Estimated by a model fitted to DFT

Within estimated HSE06, an O interstitial beside a Cu_i interstitial in zinc-blende GaP (F-43m) is found to have a binding energy (positive if they attract) (Cu_i(+1) + O_i(0) → Cu_i–O_i(+1)) of 0.28 eV.

Within ML-predicted HSE06, the 1NN complex of the Na-on-La substitution with substitutional Sb on the La site in rhombohedral LaAlO3 (R-3c) (remark: shallow levels aren't counted) is found to have a transition level below conduction band (+1/0) of 4.95 eV.

Cd at a site normally held by Al as a nearest neighbour of a single Cl atom replacing As in zinc-blende AlAs (F-43m) was studied in ML-estimated HSE06, where its binding energy (positive if they attract) (Cd_Al(-1) + Cl_As(0) → Cd_Al–Cl_As(-1)) equals 0.57 eV.

Within estimated HSE06, the C_O substitutional defect with substitutional Sn on the Zr site as its nearest neighbour in monoclinic ZrO2 (remark: shallow levels aren't counted) is found to have a thermodynamic +4/+2 level above the valence band of 2.63 eV.

Within ML-estimated HSE06, one N atom in an interstitial position directly beside Pd substituting for Si in silicon is found to have a binding energy for E_F pinned at the valence band's top of 0.87 eV.

Mo on Ga's site next to P on N's site in wurtzite GaN (P63mc) was studied in surrogate HSE06 (remark: shallow levels aren't counted), where its (+1/0) level measured from the valence band maximum equals 2.48 eV.

Vacancy-mediated As_O (V_O partner) carrying total charge +1 in Y2O3 (bixbyite) was studied in ML-estimated HSE06, where its migration enthalpy equals 2.27 eV.

Ba(Y) diffusing via V(Y) [-4] in YOF (R-3m) (rhombohedral) was studied in ML-r2SCAN, where its diffusion barrier equals 3.01 eV.